Within ML-DFT (r2SCAN), a single Pt ↔ Sn site swap in ZrPtSn [P6̄2c] (charge: 0) is found to have an energy to exchange two nearby atoms of 2.92 eV. A single Mo ↔ As site swap in MoAs₂ (molybdenum diarsenide) [Cmc2₁] (charge: 0) was studied in ML-DFT (r2SCAN), where its energy to exchange two nearby atoms equals 4.41 eV. Within ML-r2SCAN+rVV10, a single As ↔ Cs site swap in Cs₃AsTe₃ [C2/m] (charge: 0) is found to have an energy to exchange two nearby atoms of 2.06 eV. Ga and Y on each other's sites in Y8In2GaTe2Pd3 [C2/m] (charge: 0) was studied in ML-DFT (r2SCAN), where its energy to exchange two nearby atoms equals 2.44 eV. Within ML-DFT (r2SCAN), a single La ↔ Pt site swap in La₃Al₃Sn₃BiPt₄ [C2/m] (charge: 0) is found to have an energy to exchange two nearby atoms of 3.81 eV. Zn and Co on each other's sites in Zn3Co2Si2Rh4 [P1] (charge: 0) was studied in ML-DFT (r2SCAN), where its energy to exchange two nearby atoms equals 0.01 eV. Within ML-DFT (r2SCAN), a single Pt ↔ Ge site swap in Mg₅Pt₄Ge [P4/mmm] (charge: 0) is found to have an energy to exchange two nearby atoms of 0.19 eV. Within ML-r2SCAN+rVV10, Be and Ag on each other's sites in AgBeGaTe3 [P212121] (charge: 0) is found to have an energy to exchange two nearby atoms of 0.28 eV.